# Output of a DFT surrogate for real and hypothetical materials

Compound	Symmetry	Theory	Result
Sc2Rh2InAl3	Cm	ML-r2SCAN	imaginary part of the interband dielectric function at 3 eV 12.2
SnMnGe	P4/m, No. 83	ML-r2SCAN	average interband contribution to Im(ε) in the 800–2500 nm range 51.7
V$_{24}$Al$_7$BiO$_{72}$	P$\bar{1}$, No. 2	ML-r²SCAN shifted to the HSE06 gap	Abbe number (ν$_d$) 16.2
In$_2$Bi$_4$Ba$_3$	C2/m, No. 12	ML-r2SCAN	imaginary part of the interband dielectric function at 1.25 eV 11.4